Estimates for ideal, clean interfaces

Task: estimate the surrogate r2SCAN+rVV10 result for tetragonal PbClF(001) on cubic AgBr(111).
Answer: work of separation per unit area 0.3 J m-2